# Values estimated by a neural network

formula & space group & theory & ΔE$_{f}$ [eV atom⁻¹] \\
\hline
SnAlNb$_{5}$Hf & Pmm2, #25 & ML-r²SCAN & -0.22 \\
C$_{14}$H$_{14}$Cl$_{2}$N$_{2}$OZn & P$\bar{1}$, #2 & ML-r2SCAN+rVV10 & -0.21 \\